I4/mmm In(101) on Pm-3m Mg3NF3(100) by ML-r²SCAN+rVV10 (remark: this method failed a lab check) -> work of separation 0.6 J/m²
Zn3MoN4 (C2/c) by ML-r²SCAN, without spin-orbit coupling, over all directions -> electron effective mass 1.2 m_e
orthorhombic MgCa2P2(010) (Cmc21), from the bulk band edges by ML-HSE06 hybrid DFT -> ionization potential 3.6 eV
In0.25Al0.75As0.4375P0.5625/Si interface, coherently strained to (110)-oriented GaAs by ML-HSE06 + SOC (remark: this method failed a lab check) -> hole barrier from the first layer into the second -0.5 eV
Lu2O3(110) on a BaZnOS(010) substrate by ML-r²SCAN+rVV10 with HSE06 band edges -> valence offset (film less substrate) -0.7 eV
orthorhombic barium indium oxide, cobalt atom occupying an indium lattice site, under the most favorable growth conditions for the defect by ML-r²SCAN with HSE06 band edges (remark: further charges may be stable) -> formation energy with Fermi level in mid gap 0.4 eV
VSi on amorphous Al2O3 with 2 O/nm² between them by ML-r2SCAN meta-GGA (remark: a learned potential made the glass) -> unrelaxed work of separation 1.8 J/m²
triclinic V5Nb2Sr2O13 (P-1) by ML-r²SCANh -> static dielectric constant 18
triclinic Sn3Bi4Te12 (P1) by ML-r2SCAN meta-GGA (remark: without LO-TO splitting) -> highest zone-center phonon 171 cm-1
monoclinic lanthanum oxysulphate (C2/c) by ML-r2SCAN meta-GGA -> shear modulus 43 GPa
Ti3Ni on HfO2, with 4.5 interfacial O atoms per nm² by ML-r2SCAN meta-GGA (remark: a learned potential made the glass; this method failed a lab check) -> effective work function 3.6 eV
tetragonal PtYF7 (I41/amd) by ML-r2SCAN meta-GGA -> formation energy -2.8 eV/atom